Estimated by a model fitted to DFT

When the 1NN complex of one In atom in place of a host Hf atom with the La_Hf substitutional defect in monoclinic HfO2 (space group P21/c) is calculated with ML-HSE06, the binding energy for all-neutral constituents is 1.25 eV.